* FHf2Sr3 (space group Cmcm, #63): ML-r²SCAN+rVV10 imaginary dielectric function ε2 (interband only) at 2 eV 13